Estimated by a model fitted to DFT

surrogate r2SCAN+rVV10 gives Zn(0001) on NbN(110) (rock salt structure) (remark: this method has passed no lab check, and failed one on pairs that react) a work of separation of 2.21 J/m².
surrogate r2SCAN+rVV10 gives Pt (001) on a ScN (001) substrate (remark: this method failed its lab check) a work of separation of 2.2 J/m².
surrogate r2SCAN+rVV10 gives the Co₂FeAl (100)/Cu₂CdSnS₄ (001) interface (remark: this method failed a lab check: work of separation) a work of separation of 2.38 J/m².
surrogate r2SCAN+rVV10 gives the TiC (100)/AgScO₂ (011̄2) interface (remark: this method failed a lab check: work of separation) a work of separation of 0.85 J/m².
surrogate r2SCAN+rVV10 gives the PbSe (100)/KAlF₄ (001) interface a work of separation of 0.17 J/m².
surrogate r2SCAN+rVV10 predicts that the Dy (101̄0)/NiSb (0001) interface has a work of separation of 3.43 J/m².
surrogate r2SCAN+rVV10 gives the ThCu₂P₂ (0001)/KN₃ (100) interface a work of separation of 0.5 J/m².
surrogate r2SCAN+rVV10 gives the RhTe (101̄0)/SrTiO₃ (110) interface (remark: this method failed a lab check: work of separation) a work of separation of 0.55 J/m².
surrogate r2SCAN+rVV10 gives Ti (0001) on a HfGeO₄ (001) substrate (remark: this method failed a lab check: a work of adhesion's change between two substrates) a work of separation of 4.24 J/m².
surrogate r2SCAN+rVV10 gives the PdGe (111)/Cu₃Sn (021) interface a work of separation of 2.25 J/m².
surrogate r2SCAN+rVV10 gives the Cu₂ZnSnSe₄ (001)/MgBe₂N₂ (0001) interface a work of separation of 0.57 J/m².
surrogate r2SCAN+rVV10 predicts that the Pd₇Se₂ (001)/Pd₂B (010) interface has a work of separation of 3.13 J/m².
surrogate r2SCAN+rVV10 predicts that the PdTe₂ (0001)/RbLuS₂ (0001) interface (remark: this method failed a lab check: work of separation) has a work of separation of 0.33 J/m².
surrogate r2SCAN+rVV10 predicts that the Hf₅Ge₃ (101̄1)/Th₂N₂Te (103) interface (remark: this method failed a lab check: work of separation) has a work of separation of 1.9 J/m².
surrogate r2SCAN+rVV10 predicts that P42/mmc PtS(101) on P43212 ZnP2(001) has a work of separation of 1.22 J/m².
surrogate r2SCAN+rVV10 gives P63/mmc V2GaC(0001) on P-6m2 WC(10-11) a work of separation of 5.16 J/m².